Sr<sub>3</sub>In<sub>2</sub>As<sub>4</sub> (C2/c, No. 15)
functional: ML-hybrid DFT (HSE06)
estimated spin-orbit-corrected direct band-gap energy: 1.2 eV

Ga10Cu7Ni7Ge4Pt3 (I4mm)
functional: ML-DFT (r2SCAN)
electronic DOS g(E<sub>F</sub>): 0.35 per eV per atom

CsRbGeO3 (C222)
functional: ML-r2SCAN + SOC
magnitude of the conduction-band spin splitting: 0 meV

diantimony trisulfide (C2/m, No. 12)
functional: ML-r2SCAN+rVV10
widest phononic band gap: 6 1/cm

LiLaMo6Se6S2 (P1)
functional: ML-r2SCAN+rVV10
average phonon frequency ⟨ω⟩: 202 1/cm

Ca<sub>2</sub>Pt<sub>3</sub>Sn<sub>5</sub> (Cmc2<sub>1</sub>, No. 36)
functional: ML-DFT (r2SCAN)
reflectance (λ = 550 nm): 53 %

Y<sub>3</sub>Cr<sub>6</sub>In<sub>6</sub>Pt<sub>8</sub> (Amm2, No. 38)
functional: ML-DFT (r2SCAN)
imaginary dielectric function ε<sub>2</sub> (interband only) at 1.5 eV: 25

Nb4Si3 (C2/c)
functional: ML-DFT (r2SCAN)
real part of the dielectric function at 633 nm: 2

IrSn/Si(110) Schottky junction, with Te segregation
functional: ML-r2SCAN with HSE06 band edges
remark: this method failed a lab check
hole barrier height: 0.7 eV

Zr<sub>3</sub>CuAu<sub>2</sub>In<sub>3</sub> (P-62m, No. 189)
functional: ML-DFT (r2SCAN)
rms Fermi velocity ⟨v_F²⟩^(1/2): 2.7 ×10⁵ m/s

MoPd<sub>2</sub>Pt<sub>3</sub> (Cmmm, No. 65)
functional: ML-DFT (r2SCAN)
unscreened plasma energy of the conduction electrons: 4.3 eV

La<sub>2</sub>YZr<sub>3</sub>Ni<sub>30</sub> (C222<sub>1</sub>, No. 20)
functional: ML-DFT (r2SCAN)
spin polarisation P(E<sub>F</sub>): -57 %

AgSbMg<sub>2</sub>F<sub>8</sub> (I422, No. 97)
functional: ML-DFT (r2SCAN)
estimated electronic band gap E<sub>g</sub> with SOC included: 3.2 eV

Ag<sub>3</sub>LaMg<sub>4</sub> (P4/mmm, No. 123)
functional: ML-DFT (r2SCAN)
resistivity–mean free path product along the worst axis: 19 ×10⁻¹⁶ Ω m²

Li4Hf3TiN4O4 (Pna21)
functional: ML-r2SCAN shifted to the HSE06 gap
linear absorption coefficient (direct transitions, 589 nm): 0 per μm

NbMn2Rh9 (P4/mmm)
functional: ML-DFT (r2SCAN)
universal elastic anisotropy index: 0.5